Surrogate-model predictions

The Si-Cl pair (Si_Al–Clᵢ) in theta-Al₂O₃ (C2/m) was studied in ML-HSE06 (remark: shallow levels aren't counted), where its transition level (0/2-) above E_v equals 6.44 eV. Be on Hf's site next to In on Zr's site in HfZrO4 (Pc) (an ordered alloy) was studied in surrogate HSE06 (remark: shallow levels aren't counted), where its acceptor level (0/-) above E_v equals 1.05 eV.